Rb4RaP4H3Pt3 (Pnnm), at 300 K by ML-DFT (r2SCAN) => frequency below which phonons contribute 50% of κ_L 27.8 cm-1